Wherever a method is named below, the value is a machine-learned estimate of what it would give, not a calculation or measurement. Some random noise has been added.

Method: estimated r2SCAN+rVV10; property: work of adhesion (energy per area to part the interface into relaxed surfaces, leaving the impurity where the energy is lower); structure: a layer of Rh(111) on a substrate of FeSi-type CoSi(001) with a sheet density of 1.4e15 O atoms per cm² sandwiched between them (remark: this method has passed no lab check, and failed one on pairs that react); value: 1.41 J/m².
In this work, the binding energy (drop in energy from two distant neutral defects to one neutral pair) for the 1NN complex of substitutional Sr on the Si site with a vacancy left by a missing N atom in β-Si3N4 at the estimated HSE06 level is about 7.0 eV.
Within estimated HSE06, the pair binding energy (neutral charge states, negative if unbound) for a complex of a single Cl atom replacing Ge and the Te_Ge substitutional defect at nearest-neighbour separation in Ge (Fd-3m) comes to 1.8 eV.
[estimated r2SCAN] The segregation energy per dopant atom for Ni at an interstitial site at the interface that Ge(001) forms with Ru (hcp) (remark: an idealized interface) is -1.2 eV.
System: rutile GeO2 with Mg at a site normally held by Ge sitting right next to a single Na interstitial; functional: estimated HSE06; pair stabilization energy (energy saved by combining two neutral defects into a neutral complex): 4.1 eV.
Within estimated HSE06, the cluster binding energy (isolated neutral vacancy and dopants minus the neutral cluster) for a vacancy whose nearest neighbours include four S in Ge comes to 8.58 eV.
Entry for the interface between Bi(0001) and A-type sesquioxide-type La2O3(0001) containing 3.3 atoms/nm² of O (remark: not checked against measurements): estimated r2SCAN relaxed work of adhesion = about 0.5 J/m².
The value we adopt for the estimated HSE06 neutral-pair binding energy of Li substituting for Si and an interstitial Mo atom in adjacent positions in the orthorhombic Si2N2O lattice is about 7.11 eV.
If you need the minimum segregation energy (interface minus semiconductor interior, at the most favourable site) for WNi4 (relaxed from COD 1523560) on Ge(111) with a substitutional Si atom at the interface (remark: an idealized interface), estimated r2SCAN gives -0.78 eV.
With estimated r2SCAN, the segregation energy (negative when the best interface site is more stable than a site inside the semiconductor) for interstitial N where ZrAg meets Si(001) (remark: an idealized interface) is -2.5 eV.
When the Zr adatom adjacent to one N atom in place of a host S atom in monolayer WS2 is treated with estimated HSE06, the neutral-state binding energy is 3.4 eV.
Applied to Na at a site normally held by Ge next to O on the Ge sublattice in germanium, estimated HSE06 gives the neutral complex binding energy as 2.7 eV.
Estimated HSE06 binding energy (energy released when two neutral defects form a neutral pair) for the Ru_i defect adjacent to one Cl atom in place of a host O atom in ZrSiO4: -0.3 eV.
Within estimated r2SCAN, the best-site segregation energy for C occupying one Ge site at an interface site in the C49-TiSi2 (C49)/Ge(110) stack (remark: an idealized interface) comes to about -1.36 eV.
Q: What is the estimated r2SCAN bulk-to-interface transfer energy (dopant energy at the best interface site minus that in the semiconductor) for a single W interstitial placed at the Ir-on-Si(110) interface (remark: an idealized interface)? A: -2.7 eV.
